Machine-learning estimates, not calculations

Task: estimate the ML-HSE06 result for Sc on the Al sublattice as a nearest neighbour of the Ca_Al substitutional defect in wurtzite AlN (space group P63mc).
Answer: binding energy at E_F = the valence band's top 0.06 eV

Q: What does ML-predicted HSE06 give for Ni at an interstitial site immediately neighbouring Te occupying one C site in 4H-SiC?
A: The binding energy for E_F pinned at the conduction band's bottom is 0.7 eV.

Task: estimate the surrogate HSE06 result for Cd occupying one La site and one Ni atom in an interstitial position side by side in hexagonal La2O3.
Answer: binding energy for all-neutral constituents 2.99 eV

Task: estimate the surrogate HSE06 result for the nearest-neighbour configuration of a single Be interstitial and Ti at a site normally held by Zn in zinc-blende ZnS (space group F-43m).
Answer: energy gain upon Ti_Zn(+2) + Be_i(+2) → Ti_Zn–Be_i(+4) -1.63 eV